Calculated results with some random noise added

At the approximate r2SCAN meta-GGA level, As migration by the interstitial mechanism in HfO2 [Pca21] (polar orthorhombic, charge -1) shows a migration barrier (along [1 0 0]) of 0.9 eV.
According to approximate HSE06 hybrid DFT, interstitial ruthenium diffusion in diamond-cubic elemental silicon (neutral charge state, unpaired electrons: 2) (remark: By the program's test, r2SCAN's top is a crossing of two electronic states, and not a smooth saddle) has a migration barrier (in all three dimensions) of 1.25 eV.
At the approximate HSE06 hybrid DFT level, interstitial tungsten diffusion in ordered zinc-blende GaInAs2 (2+ charge state, unpaired electrons: 2) (remark: The search reached its limit of time before it had tried every likely hop, so a lower path is likelier than usual; If the spin changes on the way, to 4 unpaired electrons, the barrier in HSE06 could be as low as 0.90 eV) shows a migration barrier (within the (0 0 1) plane) of 1.19 eV.
According to approximate HSE06 hybrid DFT, interstitial manganese diffusion in zinc-blende gallium monophosphide (neutral charge state, unpaired electrons: 3) has a migration barrier (in all three dimensions) of 0.69 eV.
At the approximate HSE06 hybrid DFT level, interstitial nickel diffusion in bixbyite diindium trioxide (2+ charge state, unpaired electrons: 2) shows a migration barrier (in all three dimensions) of 1.54 eV.
At the approximate r2SCAN meta-GGA level, vacancy-assisted diffusion of substitutional nickel on zinc sites in zinc-blende ZnS (2- charge state, unpaired electrons: 2) shows a migration barrier (in all three dimensions) of 0.58 eV.
According to approximate r2SCAN meta-GGA, interstitial boron diffusion in rhombohedral lanthanum aluminium oxide (3+ charge state) has a migration barrier (within the (0 0 1) plane) of 1.75 eV.
According to approximate r2SCAN meta-GGA, vacancy-assisted diffusion of substitutional beryllium on aluminum sites in zinc-blende aluminium arsenide (4- charge state) (remark: The guest and the vacancy have formal charges of one sign, so they may repel, and be kept together only by the definition) has a migration barrier (in all three dimensions) of 1.58 eV.
According to approximate HSE06 hybrid DFT, interstitial bromine diffusion in ordered zinc-blende SiGe (1+ charge state) (remark: At the highest saddle the closed shell isn't the lowest electronic state) has a migration barrier (in all three dimensions) of 2.22 eV.
At the approximate r2SCAN meta-GGA level, C migration by the interstitial mechanism in W [Im-3m] (bcc) shows a migration barrier (in all three dimensions) of 1.59 eV.
At the approximate r2SCAN meta-GGA level, vanadium migration by the interstitial mechanism in SiC [P63mc] (4H, charge 0, unpaired electrons: 1) (remark: The lowest form's or the saddle's largest moves, in the smaller cell and then in HSE06, add up to over 0.8 Å, so HSE06's value is less sure) shows a migration barrier (within the (0 0 1) plane) of 3.44 eV.
At the approximate r2SCAN meta-GGA level, vacancy-assisted diffusion of substitutional aluminum on zirconium sites in monoclinic zirconium(IV) oxide (5- charge state) (remark: The guest and the vacancy have formal charges of one sign, so they may repel, and be kept together only by the definition) shows a migration barrier (along [0 0 1]) of 1.96 eV.
According to approximate r2SCAN meta-GGA, C migration by the interstitial mechanism in Al2O3 [R-3c] (corundum, charge -2) has a migration barrier (in all three dimensions) of 1.94 eV.
According to approximate HSE06 hybrid DFT, Co migration by the interstitial mechanism in BAs [F-43m] (zinc-blende, charge 0, unpaired electrons: 1) has a migration barrier (in all three dimensions) of 1.36 eV.
At the approximate r2SCAN meta-GGA level, interstitial bromine diffusion in bulk 2H-tungsten(IV) selenide (1- charge state) (remark: r2SCAN's barrier changed by -0.36 eV from the smaller supercell to the larger, so it may not be converged in the cell's size) shows a migration barrier (within the (0 0 1) plane) of 1.67 eV.
At the approximate r2SCAN meta-GGA level, interstitial gold diffusion in zinc-blende boron nitride (1+ charge state) shows a migration barrier (in all three dimensions) of 3.74 eV.
According to approximate HSE06 hybrid DFT, As migration by the interstitial mechanism in SnO [P4/nmm] (tetragonal, charge -1) has a migration barrier (within the (0 0 1) plane) of 0.82 eV.
According to approximate r2SCAN meta-GGA, Cu migration by the interstitial mechanism in C [Fd-3m] (diamond-cubic, charge 0, unpaired electrons: 1) has a migration barrier (in all three dimensions) of 0.27 eV.
At the approximate HSE06 hybrid DFT level, interstitial sulfur diffusion in rhombohedral lithium metatantalate (2- charge state) (remark: In r2SCAN a form with the displaced host atom further from the guest, or the host further rearranged, lies up to 0.3 eV below the lowest compact form; The lowest form's or the saddle's largest moves, in the smaller cell and then in HSE06, add up to over 0.8 Å, so HSE06's value is less sure) shows a migration barrier (along [1 -1 -1]) of 0.71 eV.
At the approximate r2SCAN meta-GGA level, vacancy-assisted diffusion of substitutional nickel on beryllium sites in wurtzite beryllium monoxide (2- charge state, unpaired electrons: 2) shows a migration barrier (within the (0 0 1) plane) of 1.92 eV.
According to approximate r2SCAN meta-GGA, Ti migration by the interstitial mechanism in Sc2O3 [Ia-3] (bixbyite, charge +4) (remark: r2SCAN's barrier changed by -0.44 eV from the smaller supercell to the larger, so it may not be converged in the cell's size; In r2SCAN a form with the displaced host atom further from the guest, or the host further rearranged, lies up to 0.1 eV below the lowest compact form) has a migration barrier (in all three dimensions) of 1.5 eV.
At the approximate r2SCAN meta-GGA level, interstitial hafnium diffusion in β-trisilicon tetranitride (2+ charge state, unpaired electrons: 2) shows a migration barrier (along [0 0 1]) of 0.65 eV.
According to approximate r2SCAN meta-GGA, interstitial tin diffusion in diamond-cubic germanium (neutral charge state) (remark: The lowest form's or the saddle's largest moves, in the smaller cell and then in HSE06, add up to over 0.8 Å, so HSE06's value is less sure) has a migration barrier (in all three dimensions) of 0.93 eV.
According to approximate r2SCAN meta-GGA, interstitial iron diffusion in α-quartz germanium(IV) oxide (2+ charge state, unpaired electrons: 4) has a migration barrier (along [0 0 1]) of 0.19 eV.
At the approximate r2SCAN meta-GGA level, H migration by the interstitial mechanism in MoS2 [P63/mmc] (bulk 2H, charge +1) shows a migration barrier (within the (0 0 1) plane) of 0.03 eV.
At the approximate r2SCAN meta-GGA level, vacancy-assisted diffusion of substitutional scandium on gallium sites in β-gallium sesquioxide (3- charge state) (remark: r2SCAN's barrier changed by -0.47 eV from the smaller supercell to the larger, so it may not be converged in the cell's size) shows a migration barrier (along [0 1 0]) of 2.17 eV.
At the approximate r2SCAN meta-GGA level, Br migration by the interstitial mechanism in Y3Al5O12 [Ia-3d] (garnet, charge -1) (remark: In r2SCAN a form with the displaced host atom further from the guest, or the host further rearranged, lies up to 0.9 eV below the lowest compact form) shows a migration barrier (in all three dimensions) of 1.45 eV.
According to approximate HSE06 hybrid DFT, vacancy-assisted diffusion of substitutional lanthanum on yttrium sites in rhombohedral yttrium oxide fluoride (3- charge state) has a migration barrier (within the (0 0 1) plane) of 2.96 eV.
According to approximate HSE06 hybrid DFT, interstitial nickel diffusion in zircon-type hafnium(IV) silicate (2+ charge state, unpaired electrons: 2) has a migration barrier (along [0 0 1]) of 0.5 eV.
At the approximate r2SCAN meta-GGA level, Al migration by the vacancy mechanism in Cu [Fm-3m] (fcc, on Cu's site, paired with a vacancy of Cu) shows a migration barrier (in all three dimensions) of 0.45 eV.
At the approximate r2SCAN meta-GGA level, interstitial phosphorus diffusion in zircon-type ZrSiO4 (1- charge state) shows a migration barrier (along [0 0 1]) of 1.02 eV.
According to approximate HSE06 hybrid DFT, interstitial phosphorus diffusion in wurtzite zinc monoxide (3+ charge state) (remark: In r2SCAN a form with the displaced host atom further from the guest, or the host further rearranged, lies up to 0.3 eV below the lowest compact form; At the lowest form or the saddle a carrier is only weakly bound, and spreads over much of the supercell) has a migration barrier (within the (0 0 1) plane) of 1.27 eV.